Co2GaAu3S6 (C2/m), (010) surface by ML-r²SCAN+U → ionisation energy 5.59 eV
InHgW2O8 (P-1), (011) surface by ML-r²SCAN+rVV10 → ionisation energy 7.70 eV
ordered NbI2.5Cl0.5 (Pmmn, orthorhombic), (011) facet by ML-r²SCAN+rVV10 → ionisation energy 5.41 eV
Rb2Sn2SeMg4 (C2/c, monoclinic), (010) facet by ML-r²SCAN+rVV10 → ionisation energy 2.85 eV
Ti2MgO5 (Cmcm, orthorhombic), (001) facet by ML-r2SCAN → ionisation energy 6.65 eV
NbTaScO6 (P42nm, tetragonal), (100) facet by ML-r2SCAN → ionisation energy 4.40 eV
Na2CsB6O10Br (Cm, monoclinic), (010) facet by ML-r2SCAN → ionisation energy 6.24 eV
LaNa2GeSb5S11 (R3, rhombohedral), (2-1-13) facet by ML-r²SCAN+rVV10 → ionisation energy 5.14 eV
Na4CaC3N6 (Im-3m, cubic), (100) facet by ML-r²SCAN+rVV10 → ionisation energy 3.39 eV
UPb2Cs2Se6 (C2/m, monoclinic), (110) facet by ML-r²SCAN+rVV10 → ionisation energy 4.25 eV
Cu2MgSiGeS3 (Pmn21), (010) surface by ML-r²SCAN+rVV10 → ionisation energy 4.85 eV
Ba2GeS4 (P4/mcc, tetragonal), (100) facet by ML-r2SCAN → ionisation energy 5.78 eV